Learned estimates of DFT results for materials that may not exist (not calculations):

* La2Ge2Sb2Pd (C2, no. 5): ML-r2SCAN+rVV10 R(550 nm) 48.4 %
* DyGa3 (Cmcm, no. 63): ML-r2SCAN R(550 nm) 63.5 %